Machine-learning estimates, not calculations

Task: estimate the estimated r²SCAN+rVV10 result for KHgF3(100) [Pm-3m] deposited on AgScO2(0001) [R-3m].
Answer: work of separation W_sep 1.22 J m⁻²

Q: What does estimated r²SCAN+rVV10 give for P-3m1 TiS2(0001) on P63/mmc WSe2(0001)?
A: The work of separation W_sep is 0.39 J m⁻².

Task: estimate the estimated r²SCAN+rVV10 result for Zr5Al3C(0001) [P6_3/mcm] deposited on Hf5Ge3(0001) [P6_3/mcm].
Answer: work of separation W_sep 4.32 J m⁻²

Task: estimate the estimated r²SCAN+rVV10 result for Ti5Al2C3(0001) [R-3m] deposited on TbMg(110) [Pm-3m].
Answer: work of separation W_sep 2.7 J m⁻²